Surrogate-model predictions

ML-predicted r²SCAN+rVV10 predicts that the zinc metatitanate (10−14)–zirconium (0001) interface (remark: this method failed a lab check: a work of adhesion's change between two substrates) has an interface separation energy of 3.15 J m-2.
ML-predicted r²SCAN+rVV10 predicts that monoclinic molybdenum dioxide (10-1) grown on tetragonal Ti3Ge (101) has a work of separation per unit area of 3.52 J m-2.
ML-predicted r²SCAN+rVV10 gives trigonal BaMg2Sb2 (0001) grown on rhombohedral KYS2 (0001) a work of separation per unit area of 0.23 J m-2.
ML-predicted r²SCAN+rVV10 gives orthorhombic ScAlN2 (010) [wurtzite (10-10)] grown on cubic SiC2N4 (110) a work of separation per unit area of 0.83 J m-2.
ML-predicted r²SCAN+rVV10 predicts that α-Co2Si (100) grown on cubic cesium hexachlorostannate (100) (remark: this method failed a lab check: work of separation) has a work of separation per unit area of 0.55 J m-2.
ML-predicted r²SCAN+rVV10 predicts that Na(110) on MgO(001) (rock salt structure) (remark: this method failed a lab check: a work of adhesion's change between two substrates) has an interface separation energy of 0.21 J m-2.
ML-predicted r²SCAN+rVV10 gives Sn(100) on V-ended V3Si(001) (A15 structure) (remark: this method has passed no lab check, and failed one on pairs that react) an interface separation energy of 2.66 J m-2.
ML-predicted r²SCAN+rVV10 gives Pm-3m TmAu(110) on Fm-3m Li3Sb(100) (remark: this method failed a lab check: work of separation) a work of separation per unit area of 1.28 J m-2.
ML-predicted r²SCAN+rVV10 predicts that fcc copper (110) grown on hexagonal zinc (10-10) has a work of separation per unit area of 2.86 J m-2.
ML-predicted r²SCAN+rVV10 gives face-centered cubic lead (100) grown on tantalum nitride (10-11) [P-62m] a work of separation per unit area of 1.44 J m-2.
ML-predicted r²SCAN+rVV10 predicts that tetragonal Sr2Nb5O9 (001) grown on Cu3Au-type HfIr3 (100) has a work of separation per unit area of 2.32 J m-2.
ML-predicted r²SCAN+rVV10 gives Pnma PdSi(101) on Pnma Cs2S(001) (remark: this method failed a lab check: work of separation) a work of separation per unit area of 0.8 J m-2.
ML-predicted r²SCAN+rVV10 gives Pm-3m CoGa(110) on I-42d ZnGeAs2(110) (remark: this method failed a lab check: work of separation) a work of separation per unit area of 1.65 J m-2.
ML-predicted r²SCAN+rVV10 gives orthorhombic nickel germanide (001) grown on tetragonal chromium dioxide (110) a work of separation per unit area of 1.68 J m-2.
ML-predicted r²SCAN+rVV10 gives the tungsten trioxide (001)–cadmium (0001) interface (remark: this method failed a lab check: a work of adhesion's change between two substrates) an interface separation energy of 0.6 J m-2.
ML-predicted r²SCAN+rVV10 gives cubic SrTl (111) grown on orthorhombic CaAg (001) a work of separation per unit area of 1.35 J m-2.